Rough figures, taken from calculations and perturbed at random

4H-SiC (P63mc), O on C's site next to P on Si's site by approximate HSE06 → E_b (O(C)•• + P(Si)• → (O(C)–P(Si))•••, positive means attraction) -1.86 eV
zinc-blende InP, substitutional magnesium impurity at the indium site neighboring a vacancy on the indium sublattice by approximate HSE06 (remark: Mg_In–v_In can rearrange into a lower defect; v_In can rearrange into a lower defect) → E_b (Mg(In)′ + V(In)′′ → (Mg(In)–V(In))′′′, positive means attraction) -0.12 eV
diamond-cubic Ge (Fd-3m), indium substitutional neighboring interstitial lithium by approximate HSE06 → E_b (In(Ge)′ + Li(i)• → (In(Ge)–Li(i))×, positive means attraction) 0 eV
zinc-blende Si0.5Ge0.5, substitutional boron impurity at the germanium site neighboring a vacancy on the silicon sublattice, atomically ordered alloy by approximate HSE06 → E_b (neutral defects, positive means attraction) 0.37 eV